These calculated values have been blurred a little, so none is exact

4H-SiC, P on the C site paired with interstitial C | approximate HSE06 | binding energy (positive if they attract) (P_C(+1) + C_i(0) → P_C–C_i(+1)): 0.72 eV